According to ML-HSE06, Nb4SnZr3S12N4 [Cm] has an optical dielectric constant of 8.5. At the ML-r²SCAN+rVV10 with HSE06 band edges level, monolayer MoSi2N4 on Pt(110) (remark: this method failed a lab check) shows an n-type SBH of 0.45 eV. According to ML-r2SCAN, NaHfMgSi7Ag16W3 [P31m] has a shear modulus of elasticity of 37.0 GPa. According to an ML model of a dielectric-dependent hybrid+SOC, Ba0.5Ca0.5ZrO3/KNbO3 on BaTiO3(001) (remark: this method failed a lab check) has a conduction band lineup (KNbO3 measured from Ba0.5Ca0.5ZrO3) of -2.26 eV. According to ML-r2SCAN, a neutral Ge vacancy in Cr3Ge [Pm-3n] (Ge-rich) has a defect formation energy of 2.67 eV. According to ML-r2SCAN, Na4H2O [Pbam] has an optical dielectric constant calculated with r2SCAN of 2.69. According to ML-r²SCAN+rVV10, the (0 0 1) facet of silver vanadium fluoride (AgV2F12) [P-1] has an ionization potential (IP) of 9.60 eV. According to ML-r²SCAN+rVV10, AsSbSeS glass (atomic ratio As:Sb:Se:S = 18:4:55:23) (remark: a learned potential made the glass) has a dens. of 3.94 g cm⁻³. According to ML-r²SCAN+rVV10 with HSE06 band edges, 1L-Sb2Te3/NiAl(110) (remark: this method failed a lab check) has an n-type SBH of -0.26 eV. At the ML-r2SCAN level, Ti2Pt [P4/mmm] shows a plasma frequency of 4.63 eV. According to ML-r²SCAN+U, the (2 1 0) lithium manganese arsenate surface [Pnma] has a surface formation energy of 0.76 J m-2. At the ML-r²SCAN+rVV10 level, amorphous Ga45Ni29P26 oxide (remark: a learned potential made the glass) shows a dens. of 4.16 g cm⁻³. According to ML-r2SCAN, Si25.7Hf7.7O66.7 glass (remark: a learned potential made the glass) has a static relative permittivity of 5.61. According to ML-r²SCAN with hybrid band edges, the Ga0.6Tm0.4O1.5–4H-SiC interface (remark: a learned potential made the glass; this method failed a lab check; 4f levels left out) has a conduction band offset (Ga0.6Tm0.4O1.5 relative to 4H-SiC) of -0.42 eV. At the ML model of the study of adsorption in HSE06+D4 (starting from r²SCAN's structures) level, the (201) surface of Mg2Rh5PtB2 [P4/mbm] shows a HSE06-D4 adsorption energy of OH of -0.87 eV. At the ML-r2SCAN level, the (1 0 -3) facet of lithium nickel oxide (Li4Ni5O10) [P-1] shows a surface formation energy of 0.84 J m-2.